Estimates, from a fitted model

# ML-estimated polycrystalline Poisson's ratio; ML-estimated thermal conductivity [W/mK]; ML-estimated Young's modulus [gigapascals]; ML-estimated Debye temperature θ_D [K]; ML-estimated bulk modulus K [GPa]
Ge0.74Sn0.26 is 0.24 8.0 90 302 67
Fm-3m CaTiHfN is 0.25 17 150 347 104
copper diiodide (CuI2) is 0.29 1.5 22.9 134 17.6
CaTa2As4 is 0.27 4.1 117 263 95
Tl0.53Ga0.47 is 0.42 37 19.7 102 39.2
C4GaH12Li is 0.29 2.1 13.8 298 9.3
I4/mcm Ir2O is 0.34 38 237 300 286
Sr(HO)2 is 0.24 8 48.4 337 31.8
Ba0.92Ni4Sb10.6Sn1.4 is 0.26 10 108 253 77
Mg0.99Ni0.01F2 is 0.27 19 139 638 106
Sn0.25Pb1.75Pd is 0.37 17 62 161 78
Fm-3m TaAlPd2 is 0.40 11 116 207 186
Cu6IrO25V7 is 0.33 2.4 84 368 73
Zn3N is 0.29 19 112 321 86
YGaSeO6 is 0.30 5.5 189 516 155
Ca(HS)2 is 0.27 7.1 29.2 283 20.8